Estimated by a model fitted to DFT

formula & space group & case & theory & result \\
\hline
TiN & Fm-3m & Ga_N with a neighbouring V_N, rock-salt & ML-estimated r2SCAN & long-range migration barrier 3.57 eV \\
ZnTe & F-43m & S migration by the interstitial mechanism, zinc-blende, charge +2 & estimated HSE06 & migration barrier 0.78 eV \\
Al2O3 & C2/m & Bi atom at an interstitial site, q = +5, θ-phase & ML-r2SCAN & diffusion barrier 2.43 eV \\
Ga2O3 & C2/m & Ni_Ga bound to a nearest-neighbour Ga vacancy with charge -4, β-phase & surrogate r2SCAN & hopping barrier for long-range diffusion 1.93 eV \\
SiC & - & Co atom at an interstitial site [+2], 3C & surrogate HSE06 & migration energy 2.64 eV \\
Si & Fd-3m & migration of interstitial Cr, diamond-cubic, charge +3 & ML-predicted HSE06 & migration energy 1.34 eV \\
ZrSiO4 & I41/amd & sulfur migration by the interstitial mechanism, zircon-type, charge 0 & ML-predicted r2SCAN & migration barrier 0.5 eV \\
ZnS & F-43m & interstitially diffusing Ti carrying total charge +2, zinc-blende & estimated HSE06 & migration enthalpy 1.28 eV \\
tetragonal ZrO2 & - & Au_i carrying total charge +3 & ML-estimated HSE06 & migration energy 2.32 eV \\
GaN & - & interstitial B in the -1 charge state, wurtzite & ML-estimated HSE06 & migration barrier 1.88 eV \\
AlAs & - & Mo in interstitial configuration carrying total charge +4, zinc-blende & estimated r2SCAN & migration barrier 1.99 eV \\
diamond & - & Ti on C moving with a neighbouring V_C [0] & ML-predicted r2SCAN & long-range migration barrier 7.52 eV \\